Estimated by a model fitted to DFT

wurtzite GaN, W replacing a Ga atom next to a Fe atom at an interstitial site by ML-estimated HSE06 => pair binding energy at total charge +4 -1.46 eV